{"formula": "AgFeCl6 (silver iron chloride)", "sg": "R-3m", "xc": "ML-r²SCAN+U", "log-log slope of magnetic moment versus volume": 0.10}